Estimated by a model fitted to DFT

According to ML-estimated HSE06, a Ba_Zr substitution next to a Ta_Zr substitution in monoclinic ZrO2 has a pair binding energy (Ba_Zr(-2) + Ta_Zr(0) → Ba_Zr–Ta_Zr(-2)) of 0.17 eV.

At the ML-predicted HSE06 level, Ge on Si's site next to interstitial C in beta-Si3N4 (P63/m) shows a binding energy with pair and constituents neutral of 0.27 eV.

According to surrogate r2SCAN, migration of interstitial tellurium in La2O3 (P-3m1) (hexagonal, charge +2) has an energy barrier for diffusion (excluding formation) of 1.25 eV.

At the ML-predicted HSE06 level, the Sr_Zr substitutional defect with Zr substituting for O as its nearest neighbour in Hf0.5Zr0.5O2 in hafnia's polar orthorhombic form, with Hf and Zr in alternate (001) planes shows a binding energy for all-neutral constituents of 6.39 eV.

According to surrogate HSE06, a complex of B at a site normally held by In and one Al atom in place of a host In atom at nearest-neighbour separation in bixbyite In2O3 (Ia-3) (remark: shallow levels aren't counted) has a ε(+2/+1) above the valence band maximum of 0.39 eV.

At the ML-estimated HSE06 level, P on Ga's site next to interstitial Cl in GaSb-I shows a reaction energy gain for P_Ga(+2) + Cl_i(-1) → P_Ga–Cl_i(+1) of 0.79 eV.

At the ML-predicted HSE06 level, Sr at a B site paired with an extra, interstitial Cu atom in cubic BN shows an association energy for Sr_B(0) + Cu_i(+2) → Sr_B–Cu_i(+2) of 1.31 eV.

According to ML-HSE06, the Hf_In-Sc_In complex in ZB InP has a binding energy evaluated at the valence band's top of 0 eV.

According to ML-predicted r2SCAN, the interstitial Se atom, q = +2 in zinc-blende ZnS has a rate-limiting migration barrier of 1.05 eV.

According to ML-HSE06, the nearest-neighbour configuration of a single Ca atom replacing Be and a single Ga atom replacing Be in bromellite (BeO) (remark: shallow levels aren't counted) has a transition level above valence band (+1/-1) of 7.1 eV.

At the ML-HSE06 level, interstitially diffusing P carrying total charge +1 in MgO (rock-salt) shows a migration enthalpy of 1.39 eV.

At the ML-HSE06 level, one Sn atom in place of a host Ge atom immediately neighbouring one K atom in an interstitial position in zinc-blende SiGe (an ordered alloy) shows a binding energy in the neutral charge state of 0.11 eV.

According to surrogate HSE06, Co on interstitial sites in charge state +2 in SnO (P4/nmm) (tetragonal) has a diffusion barrier of 0.66 eV.

At the ML-estimated HSE06 level, the nearest-neighbour configuration of an interstitial Mn atom and Zr occupying one Hf site in monoclinic HfO2 (remark: shallow levels aren't counted) shows a transition level for +3/+2 relative to the VBM of 1.98 eV.

According to ML-predicted HSE06, one As atom in place of a host Si atom with substitutional S on the C site as its nearest neighbour in 3C-SiC (remark: shallow levels aren't counted) has a +3/+1 level relative to the VBM of 1.5 eV.

At the surrogate HSE06 level, Sn on In's site next to Zr on Zn's site in InGaZnO4 (P2/m) (an ordered alloy) shows an energy released by the reaction Sn_In(+1) + Zr_Zn(+2) → Sn_In–Zr_Zn(+3) of -0.51 eV.